Predictions of a model fitted to DFT for materials that may not exist (not calculations):

YHICl in C2/c, No. 15 / ML-r2SCAN+rVV10 / density: 4.51 g/cm³